These calculated values have been blurred a little, so none is exact

Calculations on Cu migration by the interstitial mechanism in YF3 (Pnma) (orthorhombic, charge +1) with approximate DFT (r2SCAN) yield a migration energy along [0 1 0] of 0.95 eV.
With approximate hybrid DFT (HSE06), we obtain for O on N's site next to a vacancy of Ga in wurtzite GaN (P63mc) a (0/+1) level relative to the valence band maximum of 1.31 eV.
Calculations on the W–S complex (W_Hf–S_O) in m-hafnium oxide with approximate hybrid DFT (HSE06) (remark: S_O–W_Hf(+6) may not be converged; the host may rearrange around S_O–W_Hf(+6); a level of S_O–W_Hf may be missing) yield a (+4/+6) level relative to the valence band maximum of 0.95 eV.
Calculations on the vacancy–Ga complex (V_O–Ga_Zr) in monoclinic zirconia with approximate hybrid DFT (HSE06) yield a pair binding energy (isolated defects minus complex) for Ga_Zr⁻¹ + V_O⁰ -> (Ga_Zr–V_O)⁻¹ of 1.13 eV.